Crystal	Symmetry	Case	Method	Remark	Result
Ag₃CuY₁₂O₂₀	P2₁/m	(100) slab	ML-r2SCAN+rVV10	-	ionisation energy 4.84 eV
amorphous B40Si33Ca27 oxide	-	-	ML-DFT (r2SCAN)	a learned potential made the glass	static dielectric constant ε0 6.39
ZnCO₃	R3̄c	interstitial Li	ML-r2SCAN with HSE06 band edges	further charges may be stable	charge-state transition level (+1/0) referenced to the VBM 4.61 eV
C₁₀H₇BrClNO	P1̄	-	ML-r2SCAN+rVV10	-	effective mass of holes 6.9 m_e